Surrogate-model predictions

P-3m1 MgBr2(0001) on P-3m1 CaI2(0001)
functional: ML-estimated r²SCAN+rVV10
interface separation energy: 0.2 J m⁻²

Pm-3n Nb3Sn(100) on I41/a CaZnF4(001)
functional: ML-estimated r²SCAN+rVV10
remark: this method failed a lab check: work of separation
interface separation energy: 1.4 J m⁻²

Cd(0001) on NiSi(011) (MnP structure)
functional: ML-estimated r²SCAN+rVV10
remark: this method has passed no lab check, and failed one on pairs that react
work of interfacial separation per unit area: 1.6 J m⁻²

Fd-3m NdMg2(110) grown on I41/amd CaCrO4(101)
functional: ML-estimated r²SCAN+rVV10
remark: this method failed a lab check: work of separation
interface separation energy: 3 J m⁻²

Pm-3m FeNi3(100) grown on I4/mcm Ba3SiO5(001)
functional: ML-estimated r²SCAN+rVV10
remark: this method failed a lab check: work of separation
interface separation energy: 1.2 J m⁻²

Li(110)/NbSi2(11−21) interface
functional: ML-estimated r²SCAN+rVV10
remark: this method has passed no lab check, and failed one on pairs that react
work of interfacial separation per unit area: 2.2 J m⁻²

P63/mmc Mg(10-11) grown on I41md NbAs(103)
functional: ML-estimated r²SCAN+rVV10
interface separation energy: 1.9 J m⁻²

Fm-3m Rh(110) grown on Pnma TiSi(110)
functional: ML-estimated r²SCAN+rVV10
interface separation energy: 5.1 J m⁻²

P6/mmm ThNi2(10-11) grown on P4/nmm ZrSiSe(001)
functional: ML-estimated r²SCAN+rVV10
interface separation energy: 1.3 J m⁻²

P-6m2 WN(10-10) grown on Fm-3m PbF2(110)
functional: ML-estimated r²SCAN+rVV10
remark: this method failed a lab check: work of separation
interface separation energy: 0.5 J m⁻²

Pm-3m TaIr3(111) grown on Fm-3m Na2S(111)
functional: ML-estimated r²SCAN+rVV10
remark: this method failed a lab check: work of separation
interface separation energy: 0.7 J m⁻²

Pnma Sr2Ge(001) grown on R-3m Ba2NF(10-14)
functional: ML-estimated r²SCAN+rVV10
interface separation energy: 0.7 J m⁻²

Fdd2 PtF4(010) grown on R-3c LaAlO3(0001)
functional: ML-estimated r²SCAN+rVV10
interface separation energy: 1.2 J m⁻²

Cmcm FeAl6(111) on Pm-3m TmAu(100)
functional: ML-estimated r²SCAN+rVV10
interface separation energy: 2.9 J m⁻²

P63/mmc Zr(0001) grown on Im-3m Nb(110)
functional: ML-estimated r²SCAN+rVV10
interface separation energy: 4 J m⁻²

Fm-3m InTe(111) grown on Pm-3m PrMg(110)
functional: ML-estimated r²SCAN+rVV10
interface separation energy: 1.8 J m⁻²

I4/m Ti5Te4(110) grown on P21/c MoO2(100)
functional: ML-estimated r²SCAN+rVV10
interface separation energy: 0.9 J m⁻²

Fm-3m BaS(100) grown on P-3m1 ZrS2(0001)
functional: ML-estimated r²SCAN+rVV10
interface separation energy: 0.4 J m⁻²

P63/mmc Zr(0001) grown on P63/mmc Ti(10-10)
functional: ML-estimated r²SCAN+rVV10
interface separation energy: 3.9 J m⁻²

CuAu(101)/Bi2O3(010) interface
functional: ML-estimated r²SCAN+rVV10
remark: this method failed a lab check: a work of adhesion's change between two substrates
work of interfacial separation per unit area: 0.7 J m⁻²

Pm-3n Cr3Si(100) on I4/mmm MoSi2(001)
functional: ML-estimated r²SCAN+rVV10
interface separation energy: 4.3 J m⁻²

Pnma CoB(210) grown on Fm-3m Pt(100)
functional: ML-estimated r²SCAN+rVV10
interface separation energy: 4.5 J m⁻²

Pmmn Cu3Al(100) grown on Cmc21 Si2N2O(010)
functional: ML-estimated r²SCAN+rVV10
remark: this method failed a lab check: work of separation
interface separation energy: 2 J m⁻²

I-42d MgGeP2(001) grown on P-3m1 MgBe2N2(0001)
functional: ML-estimated r²SCAN+rVV10
interface separation energy: 0.7 J m⁻²

P63/mmc Ti2AlC(0001) grown on P-3m1 Ag2F(10-10)
functional: ML-estimated r²SCAN+rVV10
interface separation energy: 4.4 J m⁻²

I4/mmm Pt2Si(101) grown on R-3m NaRhO2(0001)
functional: ML-estimated r²SCAN+rVV10
remark: this method failed a lab check: work of separation
interface separation energy: 1.1 J m⁻²

Pnma Pt2Ge3(100) grown on P-3m1 Zr5Te6(10-10)
functional: ML-estimated r²SCAN+rVV10
interface separation energy: 1.9 J m⁻²

P63/mmc Be(0001) grown on Pnma GeSe(001)
functional: ML-estimated r²SCAN+rVV10
remark: this method failed a lab check: work of separation
interface separation energy: 0.6 J m⁻²

Fm-3m HfB12(110) grown on Fd-3m YPt2(110)
functional: ML-estimated r²SCAN+rVV10
interface separation energy: 4.3 J m⁻²

P63/m Nb3S4(10-10) grown on Fd-3m Si(110)
functional: ML-estimated r²SCAN+rVV10
remark: this method failed a lab check: work of separation
interface separation energy: 1.9 J m⁻²

Cmcm Pd3Te2(010) grown on P4/nmm Ba2OTe(001)
functional: ML-estimated r²SCAN+rVV10
remark: this method failed a lab check: work of separation
interface separation energy: 0.7 J m⁻²

I4/mcm CuAl2(101) grown on P42/mnm SnO2(100)
functional: ML-estimated r²SCAN+rVV10
remark: this method failed a lab check: work of separation
interface separation energy: 2.7 J m⁻²